Learned estimates of DFT results for possibly hypothetical materials (not simulated directly):

With ML-r2SCAN+rVV10 with HSE06 band edges, we obtain for trigonal Zr$_5$Te$_6$(10$\bar{1}$0) on top of orthorhombic BaSiO$_3$(001) (remark: this method failed a lab check) an electron barrier of 1.99 eV.